ML-r²SCAN+rVV10 with HSE06 band edges gives P42/mnm RuO2(100) on P42/mnm SnO2(100) (remark: this method failed a lab check) a Φ$_{Bn}$ of 0.39 eV.